formula	space group	theory	remark	predicted E_gap [eV]
In4SnP3	P-4m2, No. 115	ML-PBEsol	-	0.0
ordered Mg0.2Cd0.8Se	I-4, No. 82	ML-r²SCAN	-	1.5
Y6Cu47Sn9Pd7	P4/mmm	ML-r²SCAN	-	0.0
CaHf3Ta3Fe6Ge2	C2, No. 5	ML-r²SCAN	-	0.0
Rb2NaRhCl6	P-3m1, No. 164	ML-r2SCAN+rVV10	-	2.1
GdBi11O12(SeO3)(SO3)5	P1, No. 1	ML-r²SCAN	-	2.8
MgAl	P4/mmm	ML-r²SCAN	-	0.0
AgPt2Te3	P41212, No. 92	ML-r²SCAN	-	0.0
Ta2FeGe6	Immm, No. 71	ML-r²SCAN	-	0.0
SmRb2F6	C2/m, No. 12	ML-r2SCAN+U	4f levels left out	0.8
Zr2V12Cr5W5	Immm, No. 71	ML-r²SCAN	-	0.0
Ti3Re2Au3C4	R3m, No. 160	ML-r²SCAN	-	0.0
Ba5InSi2	I4/mcm, No. 140	ML-r²SCAN	-	0.0
SrLa2Pd9	R-3m	ML-r²SCAN	-	0.0
C18H20FeBr4O6S2	P-1	ML-r2SCAN+rVV10	-	1.5
Na2Hf2AsO3(PO4)3	P-1, No. 2	ML-r²SCAN	-	5.4
RbHf2Ti2N5	R-3m, No. 166	ML-r²SCAN	-	0.0
ScPd4Cu	Cmmm	ML-r²SCAN	-	0.0
Li2MnSiS4	Pna21, No. 33	ML-r2SCANh	-	3.8
MnNi12Si3	P4/mmm, No. 123	ML-r²SCAN	-	0.0
Rb2Ag4S3	P63/mcm	ML-r²SCAN	-	0.5
Mn12N5	P-31m, No. 162	ML-r²SCAN	-	0.0
Sc2Rh5AlB2	P4/mmm, No. 123	ML-r²SCAN	-	0.0
Ag3Au4Ga2	C2/m, No. 12	ML-r²SCAN	-	0.0
TaCo47Ga16	Fmm2	ML-r²SCAN	-	0.0
Zr2Cu2Sn	Cmmm, No. 65	ML-r²SCAN	-	0.0
Ba2PdPI	R3m, No. 160	ML-r2SCAN+rVV10	-	0.2
Co6MnZn	P4/mmm, No. 123	ML-r²SCAN	-	0.0
Cu3Ti5O8	C2, No. 5	ML-r²SCAN	-	0.0
CuSc2O4	Fd-3m, No. 227	ML-r2SCANh	-	1.5
Pd4ZrBi	R-3, No. 148	ML-r²SCAN	-	0.0
HfNbGa6	P4/mmm	ML-r²SCAN	-	0.0